A substitutional lanthanum impurity at the zinc site (La(Zn)) in ordered ZnTe0.75Se0.25 (space group P-43m) was studied in ML-DD-RSH-CAM (remark: further charges may be stable), where its trap level Et − Ev (0/-1) equals 2.47 eV.